Machine-learning estimates, not calculations

Task: estimate the ML-predicted r2SCAN+rVV10 result for VN (001) covered by Co (0001) (remark: this method has passed no lab check, and failed one on pairs that react).
Answer: interfacial work of separation 2.88 J m-2

Q: What does ML-predicted r2SCAN+rVV10 give for C2/c LuNbO4(010) on C2/m In2Si2O7(010)?
A: The interfacial work of separation is 0.82 J m-2.

Task: estimate the ML-predicted r2SCAN+rVV10 result for the NbRu (101)/BaCu2Se2 (001) interface (remark: this method failed a lab check: work of separation).
Answer: interfacial work of separation 2.68 J m-2

Q: What does ML-predicted r2SCAN+rVV10 give for the cubic SrZrO3 (100)/ZnGeAs2 (100) interface?
A: The interfacial work of separation is 1.23 J m-2.